Predictions of a model fitted to DFT (not first-principles results):

bcc W(110) deposited on B(10-11) by ML-r2SCAN+rVV10 (remark: this method failed a lab check) => W_sep 4.8 J/m^2